LuScWO$_6$ in P2/m, at 300 kelvin by ML-r²SCAN -> isotopically pure κ$_{ph}$ 6.0 W/(m·K)
CaInAsTe in R3m, at 300 kelvin by ML-r²SCAN+rVV10 -> isotopically pure κ$_{ph}$ 3.20 W/(m·K)